These calculated values have been blurred a little, so none is exact.

Next is the In0.5Ga0.5As/InP(001) heterojunction with an interfacial Cl interstitial (1.43×10¹⁴ atoms/cm²) (remark: a nearly equal site gives another shift), where approximate DFT (r2SCAN) puts the segregation energy (from the interior of In0.5Ga0.5As) at about 0.2 eV.
The segregation energy (from the interior of Si) obtained with approximate DFT (r2SCAN) for C substituting for Si at the interface between GaP and the Si(001) substrate (1.69×10¹⁴ atoms/cm²) is -0.39 eV.
What does approximate DFT (r2SCAN) give for the segregation energy (from the interior of Si0.5Ge0.5) of C replacing Ge or Si at the interface between Si0.5Ge0.5 and the Si(110) substrate (0.6×10¹⁴ atoms/cm²) (remark: the alloy is an ordered stand-in)? about -0.12 eV.
Next is As- or P-site Sb at the In0.5Ga0.5P-on-GaAs(001) interface (0.78×10¹⁴ atoms/cm²), where approximate DFT (r2SCAN) puts the segregation energy (from the interior of GaAs) at about 0.0 eV.
This section concerns Sc substituting for Al, Ga or In at the In0.5Al0.5P/In0.5Ga0.5P(001) interface (1.55×10¹⁴ atoms/cm²), whose segregation energy (from the interior of In0.5Al0.5P) in approximate DFT (r2SCAN) is about 0.02 eV.
Approximate hybrid DFT (HSE06) puts the segregation energy (from the interior of Si0.75Ge0.25) for Se substituting for Ge or Si at the Si/Si0.75Ge0.25(001) interface (1.66×10¹⁴ atoms/cm²) (remark: the alloy is an ordered stand-in) at about 0.01 eV.
For the In0.5Ga0.5P/GaAs(001) heterojunction with an interfacial H interstitial (1.56×10¹⁴ atoms/cm²), the segregation energy (from the interior of In0.5Ga0.5P) at the approximate DFT (r2SCAN) level of theory is about 0.11 eV.
